Approximate values from a learned model for materials that may not exist.

## tetragonal Cu₂InGaS₄ in I4̄, Cu-site Mg (Mg_Cu)
ML-r2SCAN with HSE06 band edges results
remark: further charges may be stable
(0/+) thermodynamic transition level above the valence band edge: 1.63 eV